Values estimated by a neural network for materials that may not exist (not calculations)

ML-DFT-r2SCAN predicts that KNaLiAs [P21/m] has a hole effective mass mh* of 1.4 m_e.
ML-DFT-r2SCAN predicts that Y2CoMnO6 [C2] has a direction-averaged coefficient of linear thermal expansion (CLTE) at 300 K of 8 ×10⁻⁶ K⁻¹.
ML-r2SCAN0 predicts that tetragonal RbYF4 [I41/a, no. 88] has a high-frequency dielectric constant ε∞ of 2.1.
ML-DFT-r2SCAN gives tetragonal Y2Au4MgSi3 [P-4m2, no. 115] a formation energy per atom of -0.7 eV atom⁻¹.
ML-DFT-r2SCAN predicts that a Hf3Nb gate on a-Al2O3, with 7 interfacial O atoms per nm² (remark: a learned potential made the glass) has a rigid work of separation of 2.5 J m-2.
ML-HSE06 on a learned potential's paths gives Ca_{i} migration in monoclinic CaP2 [C2/c, no. 15] (ion charge: 2, path: the easiest) a migration barrier of 0.5 eV.
ML-DFT-r2SCAN gives triclinic Sr16Pu12Ti3OsO48(101) surface [P1, no. 1] a specific surface energy of 1.0 J m-2.
ML-HSE06 with spin–orbit coupling predicts that the Ga0.125In0.875As/In0.0625Al0.625Ga0.3125Sb heterojunction on a (001) InP substrate (remark: this method failed a lab check) has a CBO (second layer relative to the first layer) of 1.0 eV.
ML-r2SCAN+rVV10 gives Co(0001)/BaO-terminated cubic perovskite-type BaSnO3(001) (remark: this method failed a lab check) an ideal work of separation of 0.9 J m-2.
ML-DFT-HSE06 predicts that rhombohedral AcAgTeS(10-11) surface [R-3m, no. 166] (from the bulk band edges) has a VBM depth below vacuum of 5.5 eV.
ML-DFT-r2SCAN predicts that tetragonal Mg8Pt7Si(111) surface [I4/mmm, no. 139] has a specific surface energy of 1.3 J m-2.
ML-r2SCAN+rVV10 with HSE06 band edges gives Co(0001)/bixbyite-type Sc2O3(110) an electron injection barrier of 2.2 eV.
ML-DFT-r2SCAN predicts that monoclinic CaMg2(AsO4)2·4H2O [Pc, no. 7] has a CBM effective mass of 0.5 m_e.
ML-DFT-r2SCAN predicts that tetragonal Mg4Ga2O(001) surface [I4/mmm, no. 139] has a specific surface energy of 0.7 J m-2.
ML-DFT-r2SCAN gives a Be3Co gate on a-HfSiO4 (remark: a learned potential made the glass; this method failed a lab check) an effective workfunction Φ_eff of 4.0 eV.
an ML model of a dielectric-dependent hybrid with spin–orbit coupling gives the β-Al0.5In0.25Ga1.25O3/β-Ga1.25Al0.75O3 heterojunction on a (−201) β-Al0.75Ga1.25O3 substrate (remark: this method failed a lab check) a CBO (second layer relative to the first layer) of 0.4 eV.